Surrogate-model predictions

ML-estimated r2SCAN+rVV10 predicts that a film of Al(111) on RbTmO2(10-14) (remark: this method failed a lab check: work of separation) has a work per unit area to separate the interface into two free surfaces of 1 J m⁻².

ML-estimated r2SCAN+rVV10 gives a film of MgB2(10-11) on PrCd(100) a work per unit area to separate the interface into two free surfaces of 2.3 J m⁻².

ML-estimated r2SCAN+rVV10 predicts that a film of CuInS2(110) on ErAuSn(110) has a work per unit area to separate the interface into two free surfaces of 1.5 J m⁻².

ML-estimated r2SCAN+rVV10 gives a film of LiI(111) on Sb2TeSe2(0001) a work per unit area to separate the interface into two free surfaces of 0.3 J m⁻².

ML-estimated r2SCAN+rVV10 predicts that a film of MoC(10-10) on Ba2PdF6(100) (remark: this method failed a lab check: work of separation) has a work per unit area to separate the interface into two free surfaces of 0.9 J m⁻².

ML-estimated r2SCAN+rVV10 predicts that Pt3Sn(111) on MgF2(100) (rutile structure) (remark: this method failed a lab check: a work of adhesion's change between two substrates) has a reversible work per unit area to separate the interface into two free surfaces of 0.4 J m⁻².

ML-estimated r2SCAN+rVV10 gives a film of Y4C5(110) on Zr(10-10) a work per unit area to separate the interface into two free surfaces of 2.6 J m⁻².

ML-estimated r2SCAN+rVV10 predicts that a film of Ti5Si4(101) on Mo3Ga(100) has a work per unit area to separate the interface into two free surfaces of 4.4 J m⁻².